Neural-network predictions for known or invented materials (not calculations).

| Compound | Symmetry | System | Method | Remark | Result |
|---|---|---|---|---|---|
| Sr3P3N7 | P2/c | (101) surface | ML-r²SCAN | - | VBM depth below vacuum 3.8 eV |
| trigonal ZrS2(0001)/orthorhombic Pb2OClF(010) interface | - | - | ML-r2SCAN+rVV10 | this method failed a lab check | separation work 0.2 J m-2 |